A fitted model's guesses for real and hypothetical materials:

ML-r2SCAN predicts that Au2PtIr [R-3m] has a spin polarisation of current of 12 %.

ML-r2SCAN+U predicts that Pb6Mo5Tc10Sr9O45 [P-3m1] has a transverse sound speed of 3.22 km/s.

ML-r2SCAN+rVV10 shifted to the HSE06 gap predicts that Er2YLaSe3S3 [P-1] (remark: 4f levels left out) has a predicted onset above band gap of 0.753 eV.

ML-HSE06 predicts that O2PbF5 [P-1] has a predicted least direct gap of 2.60 eV.

ML-r2SCAN predicts that InIr2Ta2Sb [I-42d] has a largest shear d of 9.3 pC/N.

ML-HSE06 gives a tin atom occupying an oxygen lattice site (Sn_O) in VScO4 [Cmcm] (remark: further charges may be stable) a transition level below conduction band (+1/0) of 1.15 eV.

ML-r2SCAN+rVV10 gives NiBa6Te2 [P-62m] an elastic constant (C44) of 12.1 GPa.

ML-r2SCAN gives Co2Fe2YGe6 [I-42m] a size of the spin polarisation at Fermi level of 0.7 %.